double-layer MoO3
functional: ML-r2SCAN+rVV10
remark: this method failed a lab check
work of separation: 0.38 J m⁻²

double-layer TiNBr
functional: ML-r2SCAN+rVV10
remark: this method failed a lab check
work of separation: 0.25 J m⁻²

double-layer CuCoP2Se6
functional: ML-r2SCAN+rVV10
remark: this method failed a lab check
work of separation: 0.29 J m⁻²

double-layer Sc2TeI2
functional: ML-r2SCAN+rVV10
remark: this method failed a lab check
work of separation: 0.24 J m⁻²

bilayer Na2Hf(OH)6
functional: ML-r2SCAN+rVV10
remark: this method failed a lab check
work of separation: 0.46 J m⁻²

double-layer NbSi2Se2
functional: ML-r2SCAN+rVV10
remark: this method failed a lab check
work of separation: 0.34 J m⁻²

double-layer TiSe2
functional: ML-r2SCAN+rVV10
remark: this method failed a lab check
work of separation: 0.33 J m⁻²

double-layer Ni2AsTe2
functional: ML-r2SCAN+rVV10
remark: this method failed a lab check
work of separation: 0.38 J m⁻²